# Estimates from a network trained on simulations (not simulated directly)

Zr<sub>3</sub>SiO<sub>8</sub> in I-42m, Nb<sub>Zr</sub> center by ML-r2SCAN with HSE06 band edges (remark: further charges may be stable) → transition level above valence band (+1/0) 3.86 eV
Y2Ni5Pt5 in Pmmm by ML-r²SCAN → resistivity at 300 K 17.5 μΩ cm
bilayer NbRhTe4 by ML-r2SCAN+rVV10 (remark: this method failed a lab check) → work of separation 0.367 J/m²
amorphous In58Ta42 by ML-r2SCAN+rVV10 (remark: a learned potential made the glass) → density 10.83 g/cm³
a-Si<sub>0.63</sub>Al<sub>0.23</sub>Zr<sub>0.14</sub>O<sub>0.68</sub>N<sub>0.8</sub> by ML-r2SCAN+rVV10 (remark: a learned potential made the glass) → formation energy -2.02 eV/atom
BaH<sub>6</sub>F<sub>8</sub> in P-62c by ML-r²SCAN → electron effective mass 0.59 m_e
MgZn<sub>2</sub>Fe<sub>4</sub>Al<sub>3</sub>SnSbN<sub>12</sub> in P1 by ML-G0W0 with spin-orbit coupling → estimated band gap 2.32 eV
YIr/Si(111) stack, with segregated S by ML-r²SCAN → interface energy -0.66 J/m²
PuMoO<sub>4</sub> in P-1 by ML-r2SCANh (remark: without LO-TO splitting) → highest zone-center phonon 732 cm-1
Th<sub>3</sub>AsN<sub>3</sub> in R-3 by ML-r²SCAN (remark: without LO-TO splitting) → highest zone-center phonon 541 cm-1
HfN(100)/1L InSe contact by ML-r2SCAN+rVV10 with HSE06 band edges (remark: this method failed a lab check) → electron barrier 0.43 eV
ScSi on ZnO(10-10) by ML-r²SCAN → interface energy -3.08 J/m²
Pm-3m FeNi3(111) on R-3c AlF3(0001), fit 2 by ML-r2SCAN+rVV10 (remark: this method failed a lab check) → work of separation 0.82 J/m²
Ru(0001) on YF<sub>3</sub>(111) (β-YF3 structure) by ML-r2SCAN+rVV10 with HSE06 band edges → electron barrier 4.17 eV
WSi<sub>2</sub>(110)/1L Bi<sub>2</sub>Te<sub>3</sub> contact by ML-r2SCAN+rVV10 → unrelaxed work of separation 1.29 J/m²
amorphous Se93Ta7 oxide by ML-HSE06 (remark: a learned potential made the glass) → estimated gap with tail states 4.14 eV
HgMgSe (Hg fraction 0.625)/CdMgTe (Cd fraction 0.375) heterostructure, coherently strained to (001)-oriented InP by ML-HSE06+SOC (remark: this method failed a lab check) → electron barrier from the first layer into the second 1.42 eV
Tl<sub>2</sub>HfO<sub>3</sub> in P-3 by ML-r²SCAN → mean linear thermal expansion at 300 K 14.4 ppm/K
Ba10Ge2Se7 in C2/m, (31-5) surface by ML-r²SCAN → ionization potential 2.69 eV
a-Al<sub>0.51</sub>Si<sub>0.49</sub>O<sub>1.52</sub>N<sub>0.15</sub> by ML-HSE06 (remark: a learned potential made the glass) → estimated gap with tail states 4.87 eV
Zr6Ni16Al7 in Fm-3m by ML-r²SCAN → plasma frequency 2.15 eV
Ca<sub>2</sub>NiO<sub>4</sub> in I4/mmm, V<sub>O</sub>[0] center, oxygen-rich environment by ML-r²SCAN → formation energy 0.38 eV
NaSrSnSiO<sub>4</sub>F(0 0 1) slab in P2<sub>1</sub>/c by ML-r²SCAN → surface energy 0.55 J/m2
In<sub>0.125</sub>Al<sub>0.125</sub>Ga<sub>0.75</sub>N/GaN heterostructure, coherently strained to (10−10)-oriented GaN by ML-HSE06+SOC (remark: this method failed a lab check) → hole barrier from the first layer into the second 0.04 eV